Machine-learning estimates, not calculations

Q: What does ML-r²SCAN+rVV10 give for CrB(111)/Mo5Si3(110)?
A: The work of separation per unit area is 4.69 J m⁻².

Task: estimate the ML-r²SCAN+rVV10 result for Al(100)/CaTi2O4(010).
Answer: work of separation per unit area 2.19 J m⁻²

Q: What does ML-r²SCAN+rVV10 give for NiMnSb(110)/InGaO3(0001) (remark: this method failed a lab check: work of separation)?
A: The work of separation per unit area is 1.84 J m⁻².

Q: What does ML-r²SCAN+rVV10 give for Na(100)/MgAu(111)?
A: The work of separation per unit area is 1.41 J m⁻².

Task: estimate the ML-r²SCAN+rVV10 result for Ir2Si(001)/TbHg(100).
Answer: work of separation per unit area 4.05 J m⁻²

Q: What does ML-r²SCAN+rVV10 give for Sr2NBr(10-14)/InS(010)?
A: The work of separation per unit area is 1.08 J m⁻².

Q: What does ML-r²SCAN+rVV10 give for AgInO2(01-12)/MgGeP2(110)?
A: The work of separation per unit area is 1.34 J m⁻².

Task: estimate the ML-r²SCAN+rVV10 result for Pm-3m ScRh3(100) on I4/mcm RbN3(001) (remark: this method failed a lab check: work of separation).
Answer: work of separation per unit area 1.25 J m⁻²